{"formula": "Fe31Si", "sg": "Fm-3m", "xc": "ML-r2SCAN", "mean sound speed [km/s]": 3.2}
{"formula": "AlCd6Mg11S12Se6", "sg": "P21", "xc": "ML-r2SCAN", "volume [Å³ per atom]": 25}
{"formula": "NbRh2Ta5", "sg": "P-4m2", "xc": "ML-LDA", "density [g/cm³]": 15}
{"formula": "Cl5Sc", "sg": "P2/m", "xc": "ML-r2SCAN+rVV10", "zero point energy [meV/atom]": 33}